Surrogate-model predictions

{"compound": "cubic HfN(100) on top of monoclinic GdNbO4(110)", "method": "estimated r²SCAN+rVV10", "remark": "this method failed a lab check: work of separation", "work of separation [J/m^2]": 1.62}